Machine-learning estimates, not calculations

Crystal, Method, Remark, Result
Fm-3m PbF2(110) on F-43m ZnTe(100), surrogate r2SCAN+rVV10, -, ideal work of separation (W_sep) 0.61 J/m2
NbC(100) (Fm-3m)/ZnSb(010) (Pbca) stack, surrogate r2SCAN+rVV10, this method failed a lab check: work of separation, ideal work of separation (W_sep) 1.03 J/m2
I4/mcm Fe2B(211) on Pm-3m MgAg(110), surrogate r2SCAN+rVV10, -, ideal work of separation (W_sep) 2.54 J/m2
CoGe(001) (C2/m)/Ti2GaC(0001) (P63/mmc) stack, surrogate r2SCAN+rVV10, -, ideal work of separation (W_sep) 4.34 J/m2
TaP(001) (I41md)/HfSi(001) (Pnma) stack, surrogate r2SCAN+rVV10, -, ideal work of separation (W_sep) 4.08 J/m2
Pm-3m FeNi3(110) on P-4m2 AlInAs2(112) [zincblende (110)], surrogate r2SCAN+rVV10, this method failed a lab check: work of separation, ideal work of separation (W_sep) 2.71 J/m2
W(111) (Im-3m)/Mg4Ta2O9(0001) (P-3c1) stack, surrogate r2SCAN+rVV10, this method failed a lab check: work of separation, ideal work of separation (W_sep) 1.22 J/m2
Im-3m Na(100) on I41/amd TaBO4(110), surrogate r2SCAN+rVV10, this method failed a lab check: work of separation, ideal work of separation (W_sep) 0.83 J/m2
Y2Ti2O7(100) (Fd-3m)/Ca4As2O(001) (I4/mmm) stack, surrogate r2SCAN+rVV10, -, ideal work of separation (W_sep) 0.95 J/m2
CuAu(101) on HfSi(111) (FeB structure), surrogate r2SCAN+rVV10, "this method has passed no lab check, and failed one on pairs that react", separation work 2.6 J/m2
SrTiO3(110) (Pm-3m)/AgCuS(010) (Cmcm) stack, surrogate r2SCAN+rVV10, -, ideal work of separation (W_sep) 0.59 J/m2
P63/mmc Mg(0001) on Fm-3m Rb2S(111), surrogate r2SCAN+rVV10, this method failed a lab check: work of separation, ideal work of separation (W_sep) 0.22 J/m2
Mo(110)/C(0001) (graphite type) stack, surrogate r2SCAN+rVV10, this method failed its lab check, separation work 0.91 J/m2
PtIn2(111) (Fm-3m)/Ca2AsI(0001) (R-3m) stack, surrogate r2SCAN+rVV10, this method failed a lab check: work of separation, ideal work of separation (W_sep) 0.31 J/m2
HgIn(10-14) (R-3m)/Mg2Si(110) (Fm-3m) stack, surrogate r2SCAN+rVV10, this method failed a lab check: work of separation, ideal work of separation (W_sep) 1.23 J/m2
Co2Si(101) (Pnma)/YMg(110) (Pm-3m) stack, surrogate r2SCAN+rVV10, -, ideal work of separation (W_sep) 3.48 J/m2